Estimated by a model fitted to DFT

At the ML-estimated r2SCAN meta-GGA level, As_{i} diffusion in C [Fd-3m] (diamond-cubic, net charge 0) shows a migration barrier of 3.07 eV. At the surrogate HSE06 hybrid DFT level, the W-Ni pair (W_{Ti}–Ni_{i}) in anatase TiO2 [I4_1/amd] (remark: shallow levels aren't counted) shows a (+3/+2) level relative to the valence band maximum of 2.93 eV. According to ML-predicted HSE06 hybrid DFT, Cd on Ga's site next to interstitial K in wurtzite GaN [P63mc] has a binding energy of the complex (n-type limit, E_F = E_c, positive means attraction) of 0.64 eV. At the ML-HSE06 hybrid DFT level, the Co-In pair (Co_{Ge}–In_{Ge}) in Ge shows a binding energy of the complex ((Co_{Ge}–In_{Ge})′ formed from Co_{Ge}^{×} + In_{Ge}′, positive means attraction) of 0.2 eV. At the ML-predicted HSE06 hybrid DFT level, a vacancy of S next to interstitial Cu in 2H-MoS2 [P63/mmc] (remark: shallow levels aren't counted) shows a (0/-1) level relative to the valence band maximum of 0.81 eV. At the ML-HSE06 hybrid DFT level, the H-Ni pair (H_{i}–Ni_{i}) in Si shows a binding energy of the complex ((H_{i}–Ni_{i})′ formed from H_{i}′ + Ni_{i}^{×}, positive means attraction) of 0.6 eV. At the ML-predicted HSE06 hybrid DFT level, Be on Hf's site next to interstitial Li in monoclinic HfO2 [P21/c] shows a binding energy of the complex ((Be_{Hf}–Li_{i})^{•} formed from Be_{Hf}^{×} + Li_{i}^{•}, positive means attraction) of 1.31 eV. According to ML-HSE06 hybrid DFT, Ag on Si's site next to a vacancy of Si in zinc-blende SiGe [F-43m] (an ordered alloy) (remark: shallow levels aren't counted) has a (+1/0) level relative to the valence band maximum of 0.1 eV. At the ML-HSE06 hybrid DFT level, Zn on In's site next to interstitial Be in bixbyite In2O3 [Ia-3] shows a binding energy of the complex ((Zn_{In}–Be_{i})^{•} formed from Zn_{In}′ + Be_{i}^{••}, positive means attraction) of 1.46 eV. According to ML-HSE06 hybrid DFT, the Cu-Zr pair (Cu_{Zn}–Zr_{Zn}) in ZnO has a binding energy of the complex ((Cu_{Zn}–Zr_{Zn})^{••} formed from Cu_{Zn}^{×} + Zr_{Zn}^{••}, positive means attraction) of 0.15 eV. At the estimated HSE06 hybrid DFT level, the As-Si pair (As_{Si}–Si_{Hf}) in hafnon (HfSiO4) (remark: shallow levels aren't counted) shows a (+1/-1) level relative to the valence band maximum of 4.24 eV. At the surrogate HSE06 hybrid DFT level, Be on Ga's site next to Y on Ga's site in zinc-blende GaAs [F-43m] shows a binding energy of the complex ((Be_{Ga}–Y_{Ga})′ formed from Be_{Ga}′ + Y_{Ga}^{×}, positive means attraction) of 0.13 eV. At the ML-HSE06 hybrid DFT level, the Be-N pair (Be_{Mg}–N_{i}) in MgO shows a binding energy of the complex (neutral defects, positive means attraction) of 1.08 eV. According to ML-estimated HSE06 hybrid DFT, the S-Si pair (S_{Se}–Si_{Zn}) in ZnSe has a binding energy of the complex (E_F = E_v + E_g/2, positive means attraction) of 0.04 eV. At the surrogate HSE06 hybrid DFT level, the Fe-Fe pair (Fe_{Al}–Fe_{Al}) in AlN (remark: shallow levels aren't counted) shows a (-1/-2) level relative to the valence band maximum of 3.99 eV. According to estimated r2SCAN meta-GGA, vacancy-mediated vanadium diffusion on the C sublattice in SiC [P6_3mc] (4H, doubly negative) has a migration barrier of 3.86 eV.